Machine-learning estimates, not calculations

[estimated r2SCAN+rVV10] Bi2TeO5(100) on cesium chloride (100): work of separation W_sep = 0.19 J/m2
[estimated r2SCAN+rVV10] NaScO2(10-14) on ScPtSb(100): work of separation W_sep = 0.67 J/m2